Estimated by a model fitted to DFT

Within ML-r²SCAN+rVV10, P63/mmc Co(0001) grown on Pm-3m SrTiO3(100) (remark: this method failed a lab check: work of separation) is found to have a work of separation of 1.39 J/m2.
I41md NbP(001) on Cmcm ZrSi(010) was studied in ML-r²SCAN+rVV10, where its work of separation equals 3.89 J/m2.
Within ML-r²SCAN+rVV10, Pm-3n V3Si(100) grown on Fm-3m SrS(100) (remark: this method failed a lab check: work of separation) is found to have a work of separation of 1.03 J/m2.
Within ML-r²SCAN+rVV10, Pm-3m ScAl3(100) grown on F-43m InP(100) (remark: this method failed a lab check: work of separation) is found to have a work of separation of 2.2 J/m2.